Estimates, from a fitted model

For each compound: ML-estimated compression modulus [GPa]; ML-estimated characteristic Debye temperature [kelvin]; ML-estimated ΔH_f [eV per atom]; ML-estimated melting point [K]; ML-estimated thermal conductivity [W/mK]
B2 Fe1 S4 = 72 429 -0.58 1200 5.7
Ta₀.₂₅As₀.₇₅ = 128 382 -0.42 1600 7.8
Cu1 Pt2 = 232 289 -0.07 1600 65
Fe7Cd3 = 109 311 0.14 1300 21.1
Lu1 O3 Sm1 (P1, No. 1) = 156 393 -3.86 2500 2.58
Hg₀.₈₅Mn₀.₁₅O = 71 165 -0.76 930 1.68
Ca1 Co1 O2 (Fm3̄m, No. 225) = 112 453 -2.25 1900 5.1
Al1 In1 N1 Zr3 = 133 382 -1.03 1900 11.8
KCdBe2F7 = 37.9 329 -3.18 950 1.75
C2 Co1 N2 = 45.8 330 0.31 710 7.1
Nb2CO (P63/mmc) = 261 484 -1.39 2500 28.4
F26 Mn2 Rb10 Re3 = 33.6 242 -2.84 930 1.08
MgAs6PdO17 = 57 406 -1.49 1100 5.4
Ga4Yb2O9 (Pbam) = 174 501 -2.79 2100 5.3
Nb₀.₂₉Mo₀.₇₁B₂ = 281 739 -0.50 2800 50
Au14 Fe1 Ho4 = 128 182 -0.55 1400 20.0
B4.222C0.6O0.4 = 221 1341 -0.47 2500 56
Li6 O11 Ru1 S2 = 61 493 -2.01 1100 2.36
Er1 O12 P4 Rb1 = 46.1 398 -2.78 1200 1.84
Al3 Ce2 P5 = 81 373 -1.15 1800 3.85
CaB12 (Fm-3m) = 195 1166 -0.26 2200 44.1
Na1 Ni1 O4 P1 = 79 557 -2.23 1500 3.81
Al4 C4 Ge1 = 167 722 -0.15 1800 11.4
Mn2PtO4 (P42/ncm) = 165 386 -1.53 1700 4.56